{"formula": "AcSiTe3", "sg": "No. 12", "xc": "ML-DFT-HSE06", "estimated energy gap [eV]": 1.78}
{"formula": "SiC", "sg": "P63mc", "case": "Co on Si's site", "xc": "an ML model of the study of a defect (r²SCAN, against HSE06's band edges, with one trapped carrier's self-interaction removed)", "remark": "further charges may be stable", "ΔH_f of the defect at E_F = E_VBM + E_g/2 in its most favorable growth limit [eV]": 3.82}
{"formula": "Ca3Al2Ge4O14", "sg": "No. 29", "xc": "ML-DFT-r2SCAN", "m_h* [m₀]": 13.3}
{"formula": "K3(HPO4)(H2PO4)", "sg": "No. 8", "xc": "ML-DFT-r2SCAN", "m_h* [m₀]": 14.7}
{"formula": "Ni2Co3O8", "sg": "No. 2", "xc": "ML-r²SCAN+U", "remark": "without LO-TO splitting", "maximum zone-center phonon frequency (no LO-TO splitting) [cm⁻¹]": 692}
{"formula": "Rh3IrAl", "sg": "No. 1", "case": "(001) slab", "xc": "ML-DFT-r2SCAN", "surface energy [J/m^2]": 2.36}
{"formula": "W7Mo2Si", "sg": "No. 123", "xc": "ML-DFT-r2SCAN", "incompressibility [GPa]": 296}
{"formula": "Zr2TaCa2", "sg": "No. 127", "xc": "ML-DFT-r2SCAN", "intraband plasma frequency [eV]": 2.61}
{"formula": "Fm-3m Cu(111) on P21/c CaTiSiO5(100)", "xc": "ML-r²SCAN+rVV10", "remark": "this method failed a lab check", "work of separation [J/m^2]": 0.72}
{"formula": "ZrRu2/N-terminated diamond (001) interface", "xc": "ML-r²SCAN with HSE06 band edges", "remark": "this method failed a lab check", "E_c − E_F at the interface [eV]": 3.36}
{"formula": "largely disordered AuHf on amorphous ZrO2 with 4.5 O/nm² between them", "xc": "ML-DFT-r2SCAN", "remark": "a learned potential made the glass", "work of adhesion W_ad for rigid separation [J/m^2]": 4.40}
{"formula": "tetragonal HgCdTe2 (100) [zincblende (110)] with a rock-salt lithium fluoride (100) overlayer", "xc": "ML-r²SCAN+rVV10 with HSE06 band edges", "valence band offset E_v(LiF) − E_v(HgCdTe2) [eV]": -4.55}